Estimated by a model fitted to DFT

Calculations on diffusion of C-site I via C vacancies in titanium monocarbide (Fm$\bar{3}$m, cubic) (rock-salt) with estimated r²SCAN yield a migration barrier of 4.65 eV.
Calculations on Si migration by the interstitial mechanism in AlAs (F-43m) (zinc-blende, charge +2) with ML-predicted HSE yield a migration barrier of 1.11 eV.
With surrogate HSE, we obtain for S migration by the interstitial mechanism in ZnSe (F-43m) (zinc-blende, charge -2) a migration barrier of 1.15 eV.
With estimated r²SCAN, we obtain for diffusion of La-site C via La vacancies in lanthanum(III) oxide (P$\bar{3}$m1, trigonal) (hexagonal, charge state -2) a migration barrier of 2.02 eV.
With ML-r²SCAN, we obtain for migration of the C interstitial in zirconium oxide (P4$_2$/nmc, tetragonal) (tetragonal, charge state +4) a migration barrier of 1.43 eV.
Calculations on migration of the Mn interstitial in stannous oxide (P4/nmm, tetragonal) (tetragonal, charge state +3) with estimated r²SCAN yield a migration barrier of 0.71 eV.
Calculations on diffusion of In-site Fe via In vacancies in indium sesquioxide (Ia$\bar{3}$, cubic) (bixbyite, charge state +2) with surrogate HSE yield a migration barrier of 2.87 eV.
Calculations on Au migration by the interstitial mechanism in CaF2 (Fm-3m) (fluorite-type, charge -1) with ML-predicted HSE yield a migration barrier of 1.13 eV.
Calculations on Cu migration by the interstitial mechanism in LiTaO3 (R3c) (rhombohedral, charge 0) with surrogate HSE yield a migration barrier of 0.72 eV.
With ML-HSE, we obtain for diffusion of C-site Bi via C vacancies in carborundum (P6$_3$mc, hexagonal) (4H, charge state -2) a migration barrier of 4.26 eV.
With surrogate r²SCAN, we obtain for migration of the Au interstitial in tungsten(IV) selenide (P6$_3$/mmc, hexagonal) (bulk 2H, charge state -1) a migration barrier of 1.14 eV.
With ML-estimated r²SCAN, we obtain for Fe migration by the interstitial mechanism in Al2O3 (R-3c) (corundum, charge +4) a migration barrier of 4.51 eV.
With ML-predicted r²SCAN, we obtain for migration of the Re interstitial in gallium(III) arsenide (F$\bar{4}$3m, cubic) (zinc-blende, charge state +2) a migration barrier of 1.15 eV.
Calculations on Sb migration by the interstitial mechanism in Cu2O (Pn-3m) (cuprite, charge -1) with ML-estimated HSE yield a migration barrier of 0.57 eV.
With ML-estimated r²SCAN, we obtain for migration of the Cr interstitial in zinc telluride (F$\bar{4}$3m, cubic) (zinc-blende, charge state 0) a migration barrier of 0.57 eV.
Calculations on K migration by the vacancy mechanism in Pt (Fm-3m) (fcc, on Pt's site, paired with a vacancy of Pt) with estimated r²SCAN yield a migration barrier of 1.85 eV.
Calculations on diffusion of B-site Y via B vacancies in boron monoarsenide (F$\bar{4}$3m, cubic) (zinc-blende, charge state -3) with surrogate r²SCAN yield a migration barrier of 3.91 eV.
With estimated r²SCAN, we obtain for Y migration by the vacancy mechanism in Ru (P63/mmc) (hcp, on Ru's site, paired with a vacancy of Ru) a migration barrier of 2.63 eV.
Calculations on migration of the Ar interstitial in hafnium zirconate (Pc, monoclinic) (ordered ferroelectric, charge state 0) with ML-estimated HSE yield a migration barrier of 1.47 eV.